RbNb7Cd13Si14C14 [R-3m] was studied in ML-r2SCAN meta-GGA, where its absorption cross section per unit volume of a small sphere in water from 400 to 700 nm equals 12.8 μm²/μm³.
Within ML-r2SCAN meta-GGA, Ca2Cu4InSn3 [P-4m2] is found to have a cohesive energy including spin-orbit coupling of 3.41 eV/atom.
La2InS4Cl [C2/m] was studied in ML-r2SCAN+rVV10, where its ZPE equals 32.1 meV per atom.
amorphous Al76La17Y7 oxide was studied in ML-r2SCAN+rVV10 (remark: a learned potential made the glass), where its mean bond distance equals 2.019 Å.